Task: estimate the ML-r2SCAN meta-GGA result for Fe$_4$Co$_6$F$_{19}$ (I23).
Answer: vib. free energy (100 K) 46.7 meV atom⁻¹

Q: What does ML-r2SCAN meta-GGA give for BeCd$_7$O$_8$ (P3m1)?
A: The vib. free energy (100 K) is 50.1 meV atom⁻¹.

Task: estimate the ML-r2SCAN meta-GGA result for N$_3$Ti$_2$Si$_2$ (Immm).
Answer: vib. free energy (100 K) 77.0 meV atom⁻¹

Q: What does ML-r2SCAN+rVV10 give for BaSi$_2$Gd$_2$ (P4$_2$mc)?
A: The vib. free energy (100 K) is 21.1 meV atom⁻¹.

Q: What does ML-r2SCAN meta-GGA give for RbCr$_3$Se$_5$ (C2/m)?
A: The vib. free energy (100 K) is 25.8 meV atom⁻¹.

Q: What does ML-r2SCAN meta-GGA give for Ba$_3$Sn$_9$IrAu$_2$ (P$\bar{1}$)?
A: The vib. free energy (100 K) is 6.4 meV atom⁻¹.

Q: What does ML-r2SCAN meta-GGA give for Sc$_2$Al$_3$ (P4/m)?
A: The vib. free energy (100 K) is 40.0 meV atom⁻¹.

Q: What does ML-r2SCAN meta-GGA give for RaRuCrO$_6$ (P312)?
A: The vib. free energy (100 K) is 63.8 meV atom⁻¹.

Q: What does ML-r2SCAN+rVV10 give for Ba$_2$Pd$_2$P$_3$ (C2/m)?
A: The vib. free energy (100 K) is 25.3 meV atom⁻¹.

Task: estimate the ML-r2SCAN meta-GGA result for BaScAsO (P6$_3$mc).
Answer: vib. free energy (100 K) 32.7 meV atom⁻¹

Task: estimate the ML-r2SCAN meta-GGA result for Ca$_4$IrS$_6$ (R$\bar{3}$c).
Answer: vib. free energy (100 K) 33.6 meV atom⁻¹

Q: What does ML-r2SCAN meta-GGA give for SnGe$_3$Pb$_4$Se$_2$S$_6$ (P$\bar{1}$)?
A: The vib. free energy (100 K) is 15.9 meV atom⁻¹.